According to ML-r²SCAN+rVV10 with HSE06 band edges, Al(100)/monolayer MoSSe (S side down) (remark: this method failed a lab check) has a Schottky barrier height for electrons of 0.39 eV.
At the ML-hybrid DFT (HSE06) level, an InLi<sub>3</sub>P<sub>2</sub>(121) slab (No. 72) (from the bulk band edges) shows an ionisation energy of 4.31 eV.
According to ML-r²SCAN+rVV10 with HSE06 band edges, ZrSiS/monolayer PtTe<sub>2</sub> (remark: this method failed a lab check) has a Schottky barrier height for electrons of 0.85 eV.
According to ML-r²SCAN+U and HSE06, NiV4O8 (Pm) has an electronic part of the relative permittivity (ε<sub>el</sub>) of 7.21.
According to ML-DFT (r2SCAN), Zr2Cu on ZnO(10-10) has an interface energy of -3.79 J/m^2.
According to ML-DFT (r2SCAN), Rh<sub>42</sub>Pd<sub>8</sub>Cr<sub>7</sub>Al<sub>7</sub>Ca (No. 187) (remark: without LO-TO splitting) has a top zone-centre optical mode of 317 cm⁻¹.
At the ML-PBEsol+SOC level, YFeOs (Cmcm) shows an electrical resistivity at 300 K of 75 μΩ cm.
At the ML-hybrid DFT (HSE06) level, a NbTa<sub>2</sub>Li<sub>3</sub>Ge<sub>3</sub>O<sub>15</sub>(100) slab (No. 14) (from the bulk band edges) shows an ionisation energy of 8.81 eV.